Machine-learning estimates, not calculations

Q: What does ML-predicted r²SCAN+rVV10 give for I4/mcm Mo₅Ge₃(100) on a Fm3̄m ThN(100) substrate?
A: The work of separation is 2.64 J/m².